Machine-learning estimates, not calculations

GeSe(001) (Pnma)/KCl(110) (Fm$\bar{3}$m) by surrogate r2SCAN+rVV10 => separation work 0.2 J/m^2
P63/mmc Er(0001) on Fm-3m CaF2(111) by surrogate r2SCAN+rVV10 (remark: this method failed a lab check: work of separation) => separation work 0.74 J/m^2
Pm-3m ScPt(110) on P6222 NbSi2(10-10) by surrogate r2SCAN+rVV10 => separation work 3.16 J/m^2
P-421m BaTe3(001) on I-4 ZnAl2Se4(001) by surrogate r2SCAN+rVV10 => separation work 0.44 J/m^2